Learned estimates of DFT results for real and hypothetical materials (not calculations)

[ML-r2SCAN with HSE06 band edges] Ga2GeN4Zn (No. 121), carbon atom occupying a nitrogen lattice site (remark: further charges may be stable): charge-state transition level (+/0) referenced to the VBM = 0.06 eV
[ML-r2SCAN+rVV10 with HSE06 band edges] RuAl(110)/1L ZrSe2 contact (remark: this method failed a lab check): n-type Schottky barrier = 0.36 eV
[ML-HSE06 + SOC] Zn0.875Mg0.125S0.6875Se0.25Te0.0625/Zn0.1875Cd0.8125S0.625Te0.375 on GaAs(001) (remark: this method failed a lab check): valence-band offset (Zn0.875Mg0.125S0.6875Se0.25Te0.0625 minus Zn0.1875Cd0.8125S0.625Te0.375) = -0.76 eV
[ML-r²SCAN] As8In9RbTe2 (No. 115), (102) surface plane: ionization energy = 4.83 eV
[ML-r²SCAN] amorphous Si62Al22Co16 oxide (remark: a learned potential made the glass): static dielectric constant = 5.14
[ML-DD-RSH-CAM] Se4SiZn2 (No. 139), vacant selenium site (remark: further charges may be stable): charge-state transition level (+/0) referenced to the VBM = 1.16 eV
[ML-r2SCAN+D3] a-S20Te80 (remark: a learned potential made the glass): formation energy = 0.10 eV per atom
[ML-r²SCAN] Mg2Na3NpSe6 (No. 12): estimated E_gap = 0.65 eV
[ML-r2SCAN and HSE06] Eu6Ge3Te8Se4 (P21): electronic dielectric constant = 7.78
[ML-r²SCAN] PtFe3 (Pmmn), (010) surface: E_surf = 2.08 J/m^2
[ML-GGA-PBEsol] Mo7ReSi16 (No. 123): incompressibility = 229 GPa
[ML-r²SCAN] interface between crystalline RuW and amorphous Al2O3, with 7 O/nm² at the interface (remark: a learned potential made the glass; this method failed a lab check): metal gate effective work function = 5.29 eV
[ML-r²SCAN] monobasic calcium phosphate (CaH4P2O8) (No. 2): m_e* = 0.53 mₑ
[ML-r2SCAN+rVV10] Ga3Sb2As (Cmc21): effective mass of a hole (m*_h) = 0.33 mₑ
[ML-r2SCAN+rVV10] calcium selenogallate (CaGa2Se4) (No. 164), (01-11) surface plane, from the bulk band edges: ionization energy = 5.18 eV
[ML-r2SCAN+rVV10] NiPd2Ti3 (No. 10), (001) surface plane: E_surf = 1.95 J/m^2